A fitted model's guesses for real and hypothetical materials:

Formula	Symmetry	System	Method	Remark	Result
Sn13W6Ga	P4/mmm	-	ML-r2SCAN+rVV10	-	incompressibility 122 GPa
TlInSe2	I4/mcm	-	ML-r2SCAN	-	ε_∞ 9
BeTe (110) contacted by Nb2AlC	-	-	ML-r2SCAN	-	interfacial energy σ 0.7 J m-2
yttrium(III) selenide (Y2Se3)	Fddd	V_Se^×, at the Se-rich extreme	ML-r2SCAN+rVV10	-	energy of formation 4.5 eV
a-SiO2/(Be,Nb)O_x/a-HfO2 (Be:Nb = 50:50 in the interlayer)	-	-	ML-r2SCAN	a learned potential made the glass; this method failed a lab check; the HfO2 is largely crystalline	ΔVt -0.03 V
Ca2RhAgN	P4/mmm	Rh–Ag exchange defect, charge: 0	ML-r2SCAN	-	ΔE for site exchange of a nearby atom pair 1.8 eV
TiO3	Pm-3m	O–Ti exchange defect, charge: 0	ML-r2SCAN	-	ΔE for site exchange of a nearby atom pair 7.2 eV
Hg2MgS3	Cc	Mg vacancy diffusion, ion charge: 2, path: the easiest	ML-r2SCAN+rVV10 on a learned potential's paths	-	activation barrier for hopping 0.9 eV
Cs3AlBi2	Ibam	-	ML-r2SCAN+rVV10	-	heat of formation -0.5 eV/atom
Tl2YScSe4	P2/m	-	ML-HSE06	-	estimated bandgap energy 1.3 eV
crystalline TaTc gate on amorphous Al2O3	-	-	ML-r2SCAN	a learned potential made the glass	unrelaxed work of separation 2.8 J m-2
interface of GaAs with ZnSe1−xTex (x = 0.1875), (001) orientation, at the in-plane lattice constant of In0.5Ga0.5P	-	-	ML-HSE06+SOC	this method failed a lab check	valence band lineup (first layer measured from the second layer) 0.5 eV